| crystal | symmetry | system | functional | isotopically pure lattice thermal conductivity [W m-1 K-1] |
|---|---|---|---|---|
| BaBi2Te4 | Cmcm | at 300 K | ML-r2SCAN meta-GGA | 0.74 |